Estimated by a model fitted to DFT

[ML-predicted r2SCAN] ZrO2 (P42/nmc), interstitial gold diffusion, tetragonal, charge +1: migration barrier = 1.5 eV